Estimates for ideal, clean interfaces

At the estimated r2SCAN+rVV10 level, the P6222 NbSi2(0001)/Fm-3m Al(100) interface shows an ideal work of separation (W_sep) of 2.7 J/m².
According to estimated r2SCAN+rVV10, Pm-3n V3Sn(110) on Fm-3m LaBi(100) has an ideal work of separation (W_sep) of 2.1 J/m².
At the estimated r2SCAN+rVV10 level, the P-3m1 CaMg2Sb2(0001)/F-43m AlP(111)A interface shows an ideal work of separation (W_sep) of 1.2 J/m².
At the estimated r2SCAN+rVV10 level, the Pm-3m AuZn(110)/I4/mcm CoSn2(100) interface shows an ideal work of separation (W_sep) of 1.7 J/m².
According to estimated r2SCAN+rVV10, the Pm-3m TaIr3(100)/P4/nmm WO3(001) interface (remark: this method failed a lab check: work of separation) has an ideal work of separation (W_sep) of 1.7 J/m².
At the estimated r2SCAN+rVV10 level, Fm-3m BaO(100) on P63/mmc MoSe2(0001) shows an ideal work of separation (W_sep) of 0.4 J/m².
According to estimated r2SCAN+rVV10, the Fm-3m Pd(110)/P42/mnm NiF2(100) interface (remark: this method failed a lab check: work of separation) has an ideal work of separation (W_sep) of 0.8 J/m².
According to estimated r2SCAN+rVV10, the Fm-3m Ca(111)/R-3m NaHoS2(10-14) interface (remark: this method failed a lab check: work of separation) has an ideal work of separation (W_sep) of 1.1 J/m².